Estimates for ideal, clean interfaces

| Compound | Functional | Ideal work of separation (W_sep) [J/m2] |
|---|---|---|
| Mo3Al2C(100) [P4132] covered by Ru(0001) [P63/mmc] | estimated r2SCAN+rVV10 | 4.62 |
| RbLuO2(10-14) [R-3m] covered by La2SiO5(10-1) [P21/c] | estimated r2SCAN+rVV10 | 0.88 |